Surrogate-model predictions

| formula | functional | remark | work of separation W_sep [J m⁻²] |
|---|---|---|---|
| W₂C(101) [Pbcn] on a CrO₂(110) [P4₂/mnm] substrate | ML-r2SCAN+rVV10 | - | 3.13 |
| Co(111) [Fm-3m] on a CdP₂(100) [Pna2₁] substrate | ML-r2SCAN+rVV10 | this method failed a lab check: work of separation | 1.65 |
| I4/mcm Mo5Si3(110) on Fddd RuGa2(111) | ML-r2SCAN+rVV10 | this method failed a lab check: work of separation | 3.12 |
| TiAl(101)/C54-type TiSi₂(111) interface | ML-r2SCAN+rVV10 | this method has passed no lab check, and failed one on pairs that react | 3 |